| Compound | Symmetry | Theory | mh* (DOS) [m0] |
|---|---|---|---|
| Ba8As3NCl4 | R-3m | ML-r2SCAN+rVV10 | 7 |